Compound  Functional  Electron Schottky barrier [eV]
Pd(111) on LiCl(110) (rock salt structure)  ML-r2SCAN+rVV10 with HSE06 band edges  4.32
W(110)/MgWO4(−111)  ML-r2SCAN+rVV10 with HSE06 band edges  0.84